entry: K0.5Na0.5Cl | ML-estimated electron affinity | 0.30 eV